ML-DFT-r2SCAN gives orthorhombic SiOF2 (Ama2, #40) an ε∞ of 1.9.
ML-DFT-HSE06 gives Dy2TeS2 (Immm) (remark: 4f levels left out) a predicted bandgap of 2.5 eV.
ML-DFT-r2SCAN predicts that β-Ga2O3 (100) with a LaSn3 overlayer has an interfacial energy σ of -1.6 J m-2.
ML-DD-RSH-CAM predicts that Si on the Ga site in rhombohedral Ga4HgSb4Te (R3m, #160) (remark: further charges may be stable) has a (+1/0) level relative to the valence band maximum of 0.6 eV.